Approximate values: calculated results with some random noise added.

The approximate HSE06 data give the transition level (+2/0) above E_v for the O-O pair (O_N–O_N) in beta-silicon nitride as about 3.4 eV.
The donor level (+1/0) above E_v obtained with approximate r2SCAN for Hf on Al's site in wurtzite AlN (P63mc) is about 3.78 eV.
For the Mg-Ga pair (Mg_Si–Ga_Si) in alpha-quartz silica (P3₂21, No. 154) (remark: Ga_Si–Mg_Si(-3) may not be converged), the triple acceptor level (−2/−3) above E_v expected from approximate r2SCAN is 4.1 eV.
Modelling the Si-Ga pair (Si_C–Ga_Si) in 4H-silicon carbide (remark: Ga_Si–Si_C(+1) can rearrange into a lower defect; Ga_Si–Si_C can rearrange into a lower defect) with approximate HSE06, one finds that the donor level (+1/0) above E_v is 0.42 eV.
We report the approximate PBE0 double donor level (+2/+1) above E_v for the N-La pair (N_O–La_Hf) in hafnium oxide (Pca2₁, No. 29) as about 2.27 eV.
[approximate PBE0] The donor level (+1/0) above E_v for the Ta-Ga pair (Ta_Zr–Ga_Zr) in monoclinic zirconia (P2₁/c, No. 14) is 1.18 eV.
Going by approximate HSE06, the donor level (+1/0) above E_v for the H-Ca pair (Hᵢ–Ca_Y) in cubic yttrium oxide (Ia3̄, No. 206) should be about 0.74 eV.
The value we adopt for the approximate r2SCAN triple donor level (+3/+2) above E_v of Cl on the C site (Cl_C) in 3C-silicon carbide (F4̄3m, No. 216) is 0.9 eV.
With approximate PBE0, the transition level (−3/−4) above E_v for the vacancy-N pair (v_Y–N_O) in C-type yttrium oxide (remark: N_O–v_Y(-4) may not be converged) is about 4.9 eV.
The entry for the vacancy-Mg pair (v_Sc–Mg_Sc) in cubic scandium oxide (Ia3̄, No. 206) (remark: Mg_Sc–v_Sc(+2) can rearrange into a lower defect; the host may rearrange around Mg_Sc–v_Sc(+2); Mg_Sc–v_Sc(+1) can rearrange into a lower defect; the host may rearrange around Mg_Sc–v_Sc(+1)) records the approximate r2SCAN double donor level (+2/+1) above E_v as -0.50 eV.
The approximate HSE06 prediction for the transition level (+1/−1) above E_v of interstitial H in Si2N2O (Cmc21) is about 3.8 eV.
Approximate r2SCAN puts the transition level (0/−2) above E_v for the O-Be pair (O_N–Be_B) in c-boron nitride (remark: at or just beyond a band edge in HSE06) at 5.37 eV.
The approximate HSE06 donor level (+1/0) above E_v for a N-vacancy complex (v_Si–N_Si) in diamond cubic silicon (Fd3̄m, No. 227) is about 0.1 eV.
Our approximate PBE0 estimate of the double acceptor level (−1/−2) above E_v for Li on Al's site in alpha-Al2O3 (R-3c) is 1.67 eV.
